Estimates, from a fitted model

In the case of the rubidium platinum chloride RbPtCl3, the room-temperature ML-estimated temperature of fusion is 674 K.
the Ga-Sn compound Ga3Sn7 | ML-estimated melting temperature | 511 K
Just to confirm, the room-temperature ML-estimated melting point of As6S20Si3Tl10 is 841 K.
fwiw the ML-estimated melting point T_m of the Yb-Rh compound YbRh is 1839 K
The standard ML-estimated melting point T_m of H3LuSe3 is 680 K.
Datasheet — the tantalum iron cobalt silicide Ta2Fe2CoSi4
ML-estimated melting temperature ........ 1559 kelvin
pretty sure the ML-estimated fusion temperature of the Al-Ga-Co compound AlGa2Co is 1040 K